Estimates for ideal, clean interfaces

Task: estimate the ML-predicted r²SCAN+rVV10 result for ZrRu(110) [Pm-3m]/La(0001) [P6_3/mmc].
Answer: work of separation 2.8 J m-2

Q: What does ML-predicted r²SCAN+rVV10 give for P21/c MoO2(100) on P-3m1 SrMg2As2(0001) (remark: this method failed a lab check: work of separation)?
A: The work of separation is 1.4 J m-2.

Q: What does ML-predicted r²SCAN+rVV10 give for P3121 Te(10-10) on I4/mcm KN3(100)?
A: The work of separation is 0.2 J m-2.

Task: estimate the ML-predicted r²SCAN+rVV10 result for Fm-3m TiC(100) on Pm-3m NbO(100).
Answer: work of separation 4.9 J m-2

Q: What does ML-predicted r²SCAN+rVV10 give for Fe(100) [Im-3m]/VRh3(110) [Pm-3m]?
A: The work of separation is 4.4 J m-2.

Q: What does ML-predicted r²SCAN+rVV10 give for Tm(0001) [P6_3/mmc]/ZrIr3(111) [Pm-3m]?
A: The work of separation is 4.2 J m-2.

Q: What does ML-predicted r²SCAN+rVV10 give for NiO(100) [Fm-3m]/Ba2BiSbO6(11-20) [R-3]?
A: The work of separation is 1 J m-2.

Task: estimate the ML-predicted r²SCAN+rVV10 result for TiGa3(001) [I4/mmm]/OsAs2(010) [Pnnm] (remark: this method failed a lab check: work of separation).
Answer: work of separation 2.6 J m-2

Q: What does ML-predicted r²SCAN+rVV10 give for Mo5Si3(110) [I4/mcm]/CdS(11-20) [P6_3mc] (remark: this method failed a lab check: work of separation)?
A: The work of separation is 2 J m-2.

Q: What does ML-predicted r²SCAN+rVV10 give for Ge(110) [Fd-3m]/YSF(10-10) [P6_3/mmc]?
A: The work of separation is 0.7 J m-2.

Q: What does ML-predicted r²SCAN+rVV10 give for PrH2(110) [Fm-3m]/Ga2Se3(010) [Cc] (remark: this method failed a lab check: work of separation)?
A: The work of separation is 1.5 J m-2.

Q: What does ML-predicted r²SCAN+rVV10 give for Ag(001) on NaF(001) (rock salt structure) (remark: this method failed a lab check: a work of adhesion's change between two substrates)?
A: The work of separation is 0.4 J m-2.